Estimates, from a fitted model

# ML-estimated Debye temperature [kelvins]; ML-estimated average atomic volume [Å³ per atom]; ML-estimated coefficient of linear thermal expansion [×10⁻⁶ K⁻¹]
Ba$_3$Sb$_2$Se (Immm) is 184, 38.2, 15.8
Hg$_3$Rh (Cmcm) is 137, 20.2, 18.5
Os$_{0.1}$Ir$_{0.9}$ is 397, 14.14, 6.2
Ga6TaO12 is 505, 11.10, 6.6
NbCu2 is 381, 13.66, 11.4
Ru$_6$W$_2$O$_{19}$ is 500, 10.99, 6.8
Fe$_3$O$_2$ (R-3m) is 405, 10.64, 14.3
TiPd$_2$Sb is 203, 16.39, 14.6
TiPGa is 444, 15.56, 11.7
Li3Nb6O11 is 524, 11.18, 10.7
Li4HgP3O10 is 405, 11.67, 16.7
SnIr$_3$N is 241, 13.72, 7.3
Al$_{0.94}$Sn$_{0.08}$Fe$_{0.834}$Cu$_{0.146}$ is 526, 13.02, 13.5
Rb$_2$PbI$_4$ is 107, 46.5, 36.3
LaCo$_2$Na$_9$ is 167, 34.0, 41.2
Zn3FePd4 is 289, 14.06, 16.2
Li$_{1.8}$Zn$_{0.2}$C$_2$ is 454, 12.32, 25.6
Cr$_3$Re$_2$Si$_3$ is 460, 12.68, 9.4
BCd$_2$Bi$_2$Se$_2$O$_4$ is 212, 18.00, 13.0
EuFe$_2$Si$_2$ is 365, 16.43, 12.7
RbNdCd$_2$SeS$_3$ is 214, 27.1, 14.1
TiFe$_2$Sn$_{0.89}$Cd$_{0.11}$ is 417, 14.17, 11.5
EuMn$_2$ is 239, 20.1, 20.0
La2Ga12Au is 274, 19.82, 16.3
GeRu2 is 360, 13.87, 10.0
Ba$_5$In$_2$Fe$_3$Se$_{11}$ is 198, 28.5, 13.4
LaPr$_2$Cd$_9$P$_9$ is 263, 23.7, 11.3
La$_{0.92}$Pr$_{0.08}$InAsO$_{0.85}$ is 253, 22.4, 13.1
Ca$_3$Fe$_2$Se$_6$ is 223, 24.6, 13.7
TbZr$_{0.074}$Ni$_{0.666}$Bi$_{1.9}$ is 183, 24.9, 13.8
Ca$_2$Sb$_5$Cu$_6$ is 227, 20.2, 17.0
Ni$_{0.85}$Ga$_{0.2}$V$_{1.8}$Se$_4$ is 271, 18.35, 12.6